Estimates for ideal, clean interfaces

hexagonal MoC(10-10)/tetragonal CuAlTe2(110) interface; estimated r2SCAN+rVV10 (remark: this method failed a lab check: work of separation); work of separation 1.47 J/m²
hexagonal Zn(0001)/rhombohedral RbYS2(10-11) interface; estimated r2SCAN+rVV10 (remark: this method failed a lab check: work of separation); work of separation 0.36 J/m²